Estimates from a network trained on simulations for materials that may not exist (not first-principles results)

## KTa0.75Nb0.25O3/BaSn0.25Ti0.75O3 heterojunction grown on BaSnO3(001)
an ML model of a dielectric-dependent hybrid with spin–orbit coupling results
remark: this method failed a lab check
hole barrier from the first layer into the second: 0.09 eV

## SrHf0.75Ti0.25O3/Sr0.5Pb0.5ZrO3 on PrScO3(001)
an ML model of a dielectric-dependent hybrid with spin–orbit coupling results
remark: this method failed a lab check
hole barrier from the first layer into the second: -1.15 eV

## β-Al0.75In0.25GaO3/β-Al1.25In0.25Ga0.5O3 on β-Al0.25Ga1.75O3(010)
an ML model of a dielectric-dependent hybrid with spin–orbit coupling results
remark: this method failed a lab check
hole barrier from the first layer into the second: 0.16 eV

## KNbO3/SrHfO3 heterojunction grown on Ba0.5Sr0.5ZrO3(001)
an ML model of a dielectric-dependent hybrid with spin–orbit coupling results
remark: this method failed a lab check
hole barrier from the first layer into the second: 0.79 eV

## KTa0.75Nb0.25O3/LaAlO3 heterojunction grown on LaAlO3(001)
an ML model of a dielectric-dependent hybrid with spin–orbit coupling results
remark: this method failed a lab check
hole barrier from the first layer into the second: -0.07 eV

## NaTaO3/Ba0.5Pb0.5Zr0.5Sn0.5O3 heterojunction grown on KNbO3(001)
an ML model of a dielectric-dependent hybrid with spin–orbit coupling results
remark: this method failed a lab check
hole barrier from the first layer into the second: -0.48 eV

## β-Al0.75In0.25GaO3/β-Al0.75In0.5Ga0.75O3 heterojunction grown on β-Ga2O3(−201)
an ML model of a dielectric-dependent hybrid with spin–orbit coupling results
remark: this method failed a lab check
hole barrier from the first layer into the second: -0.26 eV

## β-Al1.25In0.25Ga0.5O3/β-(Al0.75In0.25)2O3 heterojunction grown on β-Ga2O3(−201)
an ML model of a dielectric-dependent hybrid with spin–orbit coupling results
remark: this method failed a lab check
hole barrier from the first layer into the second: -0.09 eV

## Ba0.5Pb0.5TiO3/K0.5Na0.5Ta0.5Nb0.5O3 on KNbO3(001)
an ML model of a dielectric-dependent hybrid with spin–orbit coupling results
remark: this method failed a lab check
hole barrier from the first layer into the second: 0.81 eV

## SrTi0.75Ge0.25O3/BaTiO3 on NaTa0.5Sb0.5O3(001)
an ML model of a dielectric-dependent hybrid with spin–orbit coupling results
remark: this method failed a lab check
hole barrier from the first layer into the second: -0.23 eV

## Sr0.5Pb0.5Sn0.75Ti0.25O3/KNbO3 on SrSn0.75Ti0.25O3(001)
an ML model of a dielectric-dependent hybrid with spin–orbit coupling results
remark: this method failed a lab check
hole barrier from the first layer into the second: 0.51 eV

## SrHf0.5Ti0.5O3/LaAlO3 heterojunction grown on Ba0.5Pb0.5HfO3(001)
an ML model of a dielectric-dependent hybrid with spin–orbit coupling results
remark: this method failed a lab check
hole barrier from the first layer into the second: -0.22 eV

## Ba0.5Pb0.5SnO3/Ca0.5Pb0.5ZrO3 on Ba0.5Pb0.5Hf0.5Ti0.5O3(001)
an ML model of a dielectric-dependent hybrid with spin–orbit coupling results
remark: this method failed a lab check
hole barrier from the first layer into the second: -1.11 eV

## PbTiO3/LaGa0.5In0.5O3 heterojunction grown on AgNbO3(001)
an ML model of a dielectric-dependent hybrid with spin–orbit coupling results
remark: this method failed a lab check
hole barrier from the first layer into the second: 1.17 eV

## KNbO3/CaZrO3 heterojunction grown on PbHfO3(001)
an ML model of a dielectric-dependent hybrid with spin–orbit coupling results
remark: this method failed a lab check
hole barrier from the first layer into the second: 0.74 eV

## β-Al0.25In0.5Ga1.25O3/β-Al0.75In0.25GaO3 on β-AlIn0.25Ga0.75O3(001)
an ML model of a dielectric-dependent hybrid with spin–orbit coupling results
remark: this method failed a lab check
hole barrier from the first layer into the second: 0.23 eV

## β-(Al0.625Ga0.375)2O3/β-(In0.25Ga0.75)2O3 heterojunction grown on β-Al0.75Ga1.25O3(010)
an ML model of a dielectric-dependent hybrid with spin–orbit coupling results
remark: this method failed a lab check
hole barrier from the first layer into the second: -0.17 eV

## SrHfO3/SrSnO3 heterojunction grown on GdYO3(001)
an ML model of a dielectric-dependent hybrid with spin–orbit coupling results
remark: this method failed a lab check
hole barrier from the first layer into the second: 0.18 eV

## Sr0.5Pb0.5SnO3/YSc0.75In0.25O3 on PrScO3(001)
an ML model of a dielectric-dependent hybrid with spin–orbit coupling results
remark: this method failed a lab check
hole barrier from the first layer into the second: 0.49 eV

## β-(Al0.75In0.25)2O3/β-Al0.25In0.25Ga1.5O3 heterojunction grown on β-Al0.5In0.5GaO3(001)
an ML model of a dielectric-dependent hybrid with spin–orbit coupling results
remark: this method failed a lab check
hole barrier from the first layer into the second: -0.33 eV

## BiAl0.25Lu0.75O3/KTaO3 heterojunction grown on LaAl0.25Sc0.75O3(001)
an ML model of a dielectric-dependent hybrid with spin–orbit coupling results
remark: this method failed a lab check
hole barrier from the first layer into the second: 0.95 eV

## β-Ga2O3/β-AlGaO3 heterojunction grown on β-Al1.25In0.5Ga0.25O3(−201)
an ML model of a dielectric-dependent hybrid with spin–orbit coupling results
remark: this method failed a lab check
hole barrier from the first layer into the second: 0.16 eV

## KTaO3/NaNbO3 on KSbTe3(001)
an ML model of a dielectric-dependent hybrid with spin–orbit coupling results
remark: this method failed a lab check
hole barrier from the first layer into the second: -0.13 eV

## β-In0.5Ga1.5O3/β-Al1.25In0.5Ga0.25O3 on β-AlIn0.25Ga0.75O3(001)
an ML model of a dielectric-dependent hybrid with spin–orbit coupling results
remark: this method failed a lab check
hole barrier from the first layer into the second: 0.26 eV